Estimates, from a fitted model

For each compound: ML-estimated high-frequency dielectric constant; ML-estimated heat of formation [eV/atom]; ML-estimated atomic volume [Å³]
Lu<sub>0.9</sub>Sc<sub>0.1</sub>F<sub>3</sub> 2.34 -4.34 12.4
Ni<sub>0.513</sub>Fe<sub>2.462</sub>S<sub>0.75</sub>O<sub>3.25</sub> 5.9 -1.42 11.5
Mg<sub>0.05</sub>Hg<sub>0.95</sub>O 5.4 -0.58 16.0
Sr<sub>3</sub>Zr<sub>2</sub>Pt<sub>3</sub>F<sub>26</sub> 2.28 -2.90 14.4
Al<sub>14</sub>Ba<sub>3</sub>FeS<sub>25</sub> 4.59 -1.53 22
Nb<sub>2</sub>NiS<sub>5</sub> 22.7 -1.00 18.3
LaAlS<sub>3</sub> 6.9 -1.94 21
Hf<sub>2</sub>Se<sub>7</sub>Cl<sub>36</sub> 3.83 -0.82 28
Sm<sub>6</sub>ScCO<sub>11</sub> 4.00 -3.57 14.2
PbO<sub>0.02</sub>S<sub>0.98</sub> 17.5 -0.51 26
TbMgPO 6.5 -2.39 17.3
MoCl<sub>6</sub> 4.67 -0.88 26
KC3 2.81 0.11 18.7
Sr<sub>2</sub>NiO<sub>3</sub> 4.35 -2.44 14.4
InSbTeSe<sub>2</sub> [R-3m, no. 166] 17.3 -0.36 28
Mn<sub>0.92</sub>Fe<sub>0.08</sub>O 4.82 -1.96 11.2
Sc<sub>2</sub>RuPbO<sub>6</sub> 6.9 -2.50 12.1
ZnTeWSe<sub>2</sub> 10.2 -0.48 23
Gd<sub>5</sub>I<sub>11</sub> 5.3 -1.57 37
SrNiSe2 [P4/nmm] 9.7 -1.20 23
SrAl2Bi2O7 3.69 -2.50 15.6
BaCoF5 2.48 -3.06 14.2
SeF<sub>4</sub> 2.45 -1.68 15.7
Ba<sub>15</sub>TlInS<sub>5</sub>Se<sub>12</sub> 5.1 -2.14 33